# Properties predicted by machine learning for known or invented materials (not calculations)

[ML-DFT-HSE06] Ra₇Bi₂O₁₂ (space group No. 155): estimated min. direct gap = 2.7 eV
[ML-DFT-r2SCAN] NiMg₃(CO₃)₄ (space group No. 155), absolute temperature 300 K: percentage share of four-phonon interactions in the scattering of heat-conducting phonons = 9
[ML-DFT-r2SCAN] BeGeAsP (space group No. 9): maximum shear piezoelectric coefficient d = 2.1 pC/N
[ML-DFT-r2SCAN] Nb₈Hf₂Mo (space group No. 191): CIE L* = 81
[ML-DFT-r2SCAN] Sr₆Ti₆V₃In₂Ge₁₈ (space group No. 107): unscreened Drude plasma energy = 1.9 eV
[ML-r²SCAN shifted to the HSE06 gap] Rb₃GdB₂Te₆ (space group No. 164): direct-transition absorption onset at α = 1 × 10⁴ cm⁻¹ = 2.1 eV
[ML-DFT-r2SCAN] ScIrSi₃ (space group No. 107): imaginary dielectric function ε2 (interband only) at 5 eV = 10
[ML-r²SCAN + SOC] LaHoAg2Te4 (space group Fmmm) (remark: 4f levels left out): r2SCAN+SOC band gap = 0.8 eV
[ML-DFT-r2SCAN] CaPtTeO₆ (space group No. 149): Debye temperature θD from the average phonon frequency = 759 K
[ML-DFT-r2SCAN] Sc₃Fe₂Sn₃Pt₆Rh₃ (space group No. 189): λ_dip (reflectance) = 558 nm
[ML-r²SCAN+rVV10] Ag(001)/antifluorite-type Li₂O(111) stack (remark: this method failed a lab check): contact angle θ = 124 deg
[ML-DFT-r2SCAN] Ba₃Ag₃Zn₈ (space group No. 71): solar absorptivity of the opaque material = 36 %